At the ML-PBEsol level, the (0001) surface of La3Sc2AlO9 [P-3c1] shows a surface energy γ of 1.46 J/m2. At the ML-r²SCAN level, AlCsCl3(11-20) [R-3m, #166] shows a surface energy γ of 0.08 J/m2. At the ML-r²SCAN level, Zn2BeP2(010) [P-1, #2] shows a surface energy γ of 0.55 J/m2. At the ML-r²SCAN level, AuAgTa6(210) [Pm-3, #200] shows a surface energy γ of 2.44 J/m2.